Estimates for ideal, clean interfaces

ML-estimated r2SCAN+rVV10 predicts that hexagonal Ru(10-11) on a tetragonal CuAl2(110) substrate has an interface separation energy of 5.1 J m⁻².